Approximate values from a learned model for possibly hypothetical materials:

According to ML-r2SCAN+rVV10, the (061) surface of AgZnInSe3 [C2221] (from the bulk band edges) has an ionisation energy of 5.65 eV.

At the ML-r2SCAN+U+rVV10 level, a (001)-oriented surface of Rb2MoCl6 [C2/m, monoclinic] (from the bulk band edges) shows an ionisation energy of 6.29 eV.

According to ML-HSE, a (101)-oriented surface of RbMgVO4 [Pnma, orthorhombic] (from the bulk band edges) has an ionisation energy of 6.98 eV.

At the ML-r²SCAN level, a (112)-oriented surface of BaBe2AlO4F [I4/mcm, tetragonal] (from the bulk band edges) shows an ionisation energy of 6.55 eV.

According to ML-r²SCAN, the (010) surface of Zn3Si9Pb2N12O5 [Pmmn] (from the bulk band edges) has an ionisation energy of 4.88 eV.

At the ML-r²SCAN level, a (110)-oriented surface of NaYTiO4 [P4/nmm, tetragonal] (from the bulk band edges) shows an ionisation energy of 5.96 eV.

At the ML-r2SCAN+rVV10 level, a (010)-oriented surface of CsAgS4 [P212121, orthorhombic] (from the bulk band edges) shows an ionisation energy of 4.94 eV.

At the ML-HSE level, a (010)-oriented surface of Si6Se2SO18 [C2/m, monoclinic] (from the bulk band edges) shows an ionisation energy of 8.44 eV.

According to ML-HSE, the (10-12) surface of LaNb7O19 [P-6c2] (from the bulk band edges) has an ionisation energy of 7.88 eV.

At the ML-HSE level, a (20-21)-oriented surface of HgMoSe2 [P-6m2, hexagonal] (from the bulk band edges) shows an ionisation energy of 5.20 eV.

According to ML-HSE, a (001)-oriented surface of BaTa2Ga4O12 [C2/c, monoclinic] (from the bulk band edges) has an ionisation energy of 7.59 eV.

According to ML-r²SCAN, a (110)-oriented surface of Ca6WO8 [Fm-3m, cubic] (from the bulk band edges) has an ionisation energy of 2.81 eV.

At the ML-r2SCAN+U level, a (010)-oriented surface of MnGa2TeI8 [Cmmm, orthorhombic] (from the bulk band edges) shows an ionisation energy of 6.13 eV.

According to ML-r2SCAN+U+rVV10, the (10-14) surface of CrCl3 [R-3] (from the bulk band edges) has an ionisation energy of 7.88 eV.

At the ML-HSE level, a (001)-oriented surface of Ba2SiCd2Se2 [P21/m, monoclinic] (from the bulk band edges) shows an ionisation energy of 3.07 eV.

According to ML-HSE, a (010)-oriented surface of CsPSe6 [Pca21, orthorhombic] (from the bulk band edges) has an ionisation energy of 5.68 eV.